{"compound": "orthorhombic Ca3Zn3In2", "space_group": "Cmcm", "method": "ML-r2SCAN", "absorption of a small sphere in water (400 to 700 nm) [μm²/μm³]": 23}
{"compound": "Mg10Nb5Ga2Sn3", "space_group": "Pmmm", "method": "ML-r2SCAN", "absorption of a small sphere in water (400 to 700 nm) [μm²/μm³]": 14}
{"compound": "La2Zn4IrGe3", "space_group": "P21/m", "method": "ML-r2SCAN", "absorption of a small sphere in water (400 to 700 nm) [μm²/μm³]": 13}
{"compound": "Ba2SrCu3In4", "space_group": "P-4m2", "method": "ML-r2SCAN", "absorption of a small sphere in water (400 to 700 nm) [μm²/μm³]": 28}
{"compound": "La5Al2RuPt", "space_group": "P-3m1", "method": "ML-r2SCAN", "absorption of a small sphere in water (400 to 700 nm) [μm²/μm³]": 18}
{"compound": "orthorhombic Sc3Pd4As4", "space_group": "Immm", "method": "ML-r2SCAN", "absorption of a small sphere in water (400 to 700 nm) [μm²/μm³]": 12}
{"compound": "tetragonal CeTiNb4Se9", "space_group": "P4/mmm", "method": "ML-r2SCAN", "absorption of a small sphere in water (400 to 700 nm) [μm²/μm³]": 12}
{"compound": "tetragonal CaNi2Cu4", "space_group": "I4/mmm", "method": "ML-r2SCAN", "absorption of a small sphere in water (400 to 700 nm) [μm²/μm³]": 19}
{"compound": "hexagonal Ca2Cu3Al", "space_group": "P63/mmc", "method": "ML-r2SCAN", "absorption of a small sphere in water (400 to 700 nm) [μm²/μm³]": 25}
{"compound": "hexagonal Sr2Cu3Si", "space_group": "P63/mmc", "method": "ML-r2SCAN", "absorption of a small sphere in water (400 to 700 nm) [μm²/μm³]": 20}
{"compound": "Ba3In4Ge4", "space_group": "Immm", "method": "ML-r2SCAN", "absorption of a small sphere in water (400 to 700 nm) [μm²/μm³]": 14}
{"compound": "trigonal Hf4Si3Ru16WC4", "space_group": "P3m1", "method": "ML-r2SCAN", "absorption of a small sphere in water (400 to 700 nm) [μm²/μm³]": 8.4}
{"compound": "cubic ZnGaSn", "space_group": "F-43m", "method": "ML-r2SCAN", "absorption of a small sphere in water (400 to 700 nm) [μm²/μm³]": 5.0}
{"compound": "Th2Rh12As7", "space_group": "P-3", "method": "ML-r2SCAN", "absorption of a small sphere in water (400 to 700 nm) [μm²/μm³]": 13}
{"compound": "tetragonal Ni2CoTaN", "space_group": "P4/mmm", "method": "ML-r2SCAN", "absorption of a small sphere in water (400 to 700 nm) [μm²/μm³]": 11}
{"compound": "tetragonal V7Mg", "space_group": "I4/mmm", "method": "ML-r2SCAN", "absorption of a small sphere in water (400 to 700 nm) [μm²/μm³]": 12}